Machine-learning estimates, not calculations

| Compound | Functional | Remark | Ideal work of separation [J/m2] |
|---|---|---|---|
| IrO2 (100) (P4_2/mnm)/YBO3 (100) (Cmcm) | surrogate r²SCAN+rVV10 | this method failed a lab check: work of separation | 1.59 |
| Pm-3m HoMg(100) on F-43m BeS(110) | surrogate r²SCAN+rVV10 | this method failed a lab check: work of separation | 1.38 |
| Hf (10-10) (P6_3/mmc)/NdSb (100) (Fm-3m) | surrogate r²SCAN+rVV10 | - | 2.03 |
| Fm-3m BaO(100) on Pnma Na2S5(011) | surrogate r²SCAN+rVV10 | - | 0.36 |
| RhTe (10-11) (P6_3/mmc)/ZnSiAs2 (110) (I-42d) | surrogate r²SCAN+rVV10 | this method failed a lab check: work of separation | 1.6 |
| TaB2 (0001) (P6/mmm)/AlN (11-20) (P6_3mc) | surrogate r²SCAN+rVV10 | this method failed a lab check: work of separation | 2.66 |
| NiAl (110) on top of TiSi (001) | surrogate r²SCAN+rVV10 | this method has passed no lab check, and failed one on pairs that react | 2.83 |
| C2/m CuAl(001) on Fm-3m GeTe(110) | surrogate r²SCAN+rVV10 | this method failed a lab check: work of separation | 1.4 |